| Compound | Space group | Method | Predicted band gap [eV] |
|---|---|---|---|
| trigonal In3O2Sr9 | P-3m1 | ML-HSE06 | 0.0 |
| trigonal Ba3O9WY2 | P-3m1 | ML-GW (G0W0 from r²SCAN) | 4.4 |
| monoclinic AuS3SrY | P21/m | ML-HSE06 | 0.7 |
| ZnSbCl7 | R3m | ML-HSE06 | 2.3 |
| monoclinic Br6LaLi3 | Pm | ML-HSE06 | 5.2 |
| monoclinic Ge2La3O30Pb3Rh3Ti7 | Pc | ML-HSE06 | 2.9 |
| triclinic As4Ca2MnSr4Te | P-1 | ML-HSE06 | 1.8 |
| monoclinic InSb2Se6Y | Pm | ML-HSE06 | 1.1 |
| tetragonal BrI2TeW | P42/mnm | ML-HSE06 | 1.1 |
| CdSbVO6 | P-31c | ML-HSE06 | 2.9 |
| monoclinic CeRb3S6U2 | C2/m | ML-HSE06 | 0.7 |
| orthorhombic F3O2Re | Cmce | ML-HSEsol | 5.2 |
| Sc2MnS4 | Pnma | ML-HSE06 | 2.4 |
| C14H26Mg4O10 | P-1 | ML-HSE06 | 6.5 |
| Na12PaO7 | R-3 | ML-HSE06 | 0.0 |
| monoclinic BiCsS4Si | P21/c | ML-HSE06 | 2.8 |
| CsTaWO6 | Ima2 | ML-HSE06 | 4.6 |
| monoclinic Al2InNaSe7Zn2 | Pc | ML-HSE06 | 2.6 |
| orthorhombic Ag3Au2CuTa2Te8 | Ima2 | ML-HSE06 | 1.3 |
| rhombohedral InMo3Re3Te8 | R3 | ML-HSE06 | 0.9 |
| HfAs2O7 | P-1 | ML-PBE0 | 6.9 |
| monoclinic F7TlZr | P21 | ML-HSE06 | 5.2 |
| orthorhombic GeMn2S4 | Cmcm | ML-HSE06 | 1.8 |
| GaPd2Au3 | Imm2 | ML-HSE06 | 0.0 |
| monoclinic Ag6As2O13V2 | C2/c | ML-HSE06 | 2.8 |
| orthorhombic Al4Ca4LaO16Y3 | Cmcm | ML-DD-RSH-CAM with spin-orbit coupling | 7.1 |
| KLiMnSe2 | P1 | ML-HSE06 | 3.3 |
| monoclinic C2H7ClN4S | P21/c | ML-HSE06 | 4.6 |
| monoclinic Ru2Se8Ti3 | C2/m | ML-HSE06 | 0.2 |
| tetragonal K3S4Sb | P42/mmc | ML-HSE06 | 3.1 |
| monoclinic Al3H6La2O20P5Pt3 | P21 | ML-HSE06 | 3.2 |
| monoclinic Co5La12Rh | C2/m | ML-HSE06 | 0.0 |